Machine-learning estimates.

With ML-r²SCAN+rVV10, we obtain for amorphous Zr70N23H7 at 1.526 g/cm³ (remark: a learned potential made the glass) a tensile modulus of 93 GPa.